| Formula | Symmetry | Method | C$_{abs}$/V of a small sphere in water (700–1350 nm) [μm²/μm³] |
|---|---|---|---|
| Fe$_3$Rh$_2$Au | P4/mmm | ML-DFT (r2SCAN) | 4.8 |
| Hf$_4$NbTe$_4$ | I422 | ML-DFT (r2SCAN) | 6.0 |
| CaZn20InPd4 | Cmm2 | ML-DFT (r2SCAN) | 2.6 |
| Ca$_2$Au$_3$Ni$_2$ | C2/m | ML-DFT (r2SCAN) | 5.7 |
| SrAg$_2$Lu | Pnma | ML-DFT (r2SCAN) | 6.1 |
| Ag$_8$Pt$_2$Ge | C2/m | ML-DFT (r2SCAN) | 3.7 |
| La$_5$GaAu$_2$ | Pbam | ML-DFT (r2SCAN) | 4.6 |
| VSiTe$_3$ | P$\bar{1}$ | ML-r2SCAN+rVV10 | 3.8 |
| Y$_3$Pd | P4/mmm | ML-DFT (r2SCAN) | 6.5 |
| Pt$_2$Ir$_3$GaGe$_4$ | P$\bar{4}$m2 | ML-DFT (r2SCAN) | 6.0 |
| NdIr$_2$Ge$_2$ | P4/nmm | ML-DFT (r2SCAN) | 5.6 |
| Ca$_4$PdRh$_2$ | C2/m | ML-DFT (r2SCAN) | 7.2 |